At the ML-r2SCAN+rVV10 level, Ba2ZrAuBi2 (P-6m2) shows a plasma frequency of 2.02 eV.

At the ML-r2SCAN+rVV10 with HSE06 band edges level, P31c Si3N4(10-10) on C2/c ZrMo2O8(001) shows a valence offset (film less substrate) of 2.22 eV.